Predictions of a model fitted to DFT (not calculations)

[ML-DFT-r2SCAN] Cu₂ZrO₄ [Imma]: energy advantage of parallel spin alignment over the best alternative arrangement = -11 meV per magnetic atom
[ML-DFT-r2SCAN] Y2GdO3 [P-3m1]: energy advantage of parallel spin alignment over the best alternative arrangement = -12 meV per magnetic atom
[ML-r²SCAN+U+rVV10] Mo3SbO6 [I41/amd]: energy advantage of parallel spin alignment over the best alternative arrangement = -43 meV per magnetic atom
[ML-DFT-r2SCAN] LaY₈Al₂Cu₇S₇O₁₃ [P1̄]: energy advantage of parallel spin alignment over the best alternative arrangement = -5 meV per magnetic atom